Machine-learning estimates, not calculations

1. P2$_{1}$2$_{1}$2 Pd$_{7}$Se$_{4}$ (110)/Pmmn Cu$_{3}$Sn (001) interface: ML-predicted r2SCAN+rVV10 work of separation 2.1 J/m²
2. Pm-3m ScPt3(111) on P21/c MoO2(010): ML-predicted r2SCAN+rVV10 work of separation 2.3 J/m²
3. I-43m Pd16S7(110) on P42/mnm RuO2(100): ML-predicted r2SCAN+rVV10 work of separation 1.8 J/m²
4. R$\bar{3}$m YOF (01$\bar{1}$2)/Pbam Ca$_{2}$SnO$_{4}$ (010) interface: ML-predicted r2SCAN+rVV10 work of separation 1.3 J/m²
5. I4/mmm HfH$_{2}$ (112)/Pm$\bar{3}$m Ba$_{3}$SnO (110) interface: ML-predicted r2SCAN+rVV10 work of separation 0.9 J/m²
6. Pm$\bar{3}$m Ni$_{3}$Si (100)/Pm$\bar{3}$m NdCd (100) interface: ML-predicted r2SCAN+rVV10 work of separation 3.7 J/m²
7. Pnma TlAgTe(100) on Fm-3m Rb2O(111): ML-predicted r2SCAN+rVV10 work of separation 0.8 J/m²
8. Pnma Pt$_{2}$Ge$_{3}$ (100)/Cmcm CaTi$_{2}$O$_{4}$ (010) interface: ML-predicted r2SCAN+rVV10 work of separation 2.1 J/m²